Ag1 Ba1 Np1 O5 (C2/c)
functional: ML-DFT (r2SCAN)
electron effective mass: 10.8 m₀

Al1 F7 Na15 O13 Re3 (C222₁)
functional: ML-DFT (r2SCAN)
electron effective mass: 11.3 m₀

C₁₆H₂₈Mg₃N₂O₂₄ (P1̄)
functional: ML-r2SCAN+rVV10
electron effective mass: 9.5 m₀

K1 Pr1 S4 Si1 (P2₁)
functional: ML-r2SCAN+rVV10
electron effective mass: 1.34 m₀

Be1 F6 Li2 Rb1 (P1)
functional: ML-DFT (r2SCAN)
electron effective mass: 17.5 m₀

Mg1 O2 Sr2 Te1 (P4/mmm)
functional: ML-r2SCAN+rVV10
electron effective mass: 0.34 m₀

Be2 S2 Se1 Zn1 (Cmc2₁)
functional: ML-r2SCAN+rVV10
electron effective mass: 0.46 m₀

C₈H₇Br₃N₂O₃ (P1̄)
functional: ML-r2SCAN+rVV10
electron effective mass: 5.7 m₀

F5 Hg1 La1 (Pcca)
functional: ML-DFT (r2SCAN)
electron effective mass: 0.71 m₀

B1 Li2 N1 O1 (Pmmn)
functional: ML-DFT (r2SCAN)
electron effective mass: 0.67 m₀

Ag7 Er3 Ga7 S34 Sm1 Zn14 (P1̄)
functional: ML-r2SCAN+rVV10, without spin-orbit coupling, over all directions
electron effective mass: 0.30 m₀

Ba1 Cr1 Cu1 Se3 (P2₁/m)
functional: ML-DFT (r2SCAN)
electron effective mass: 1.67 m₀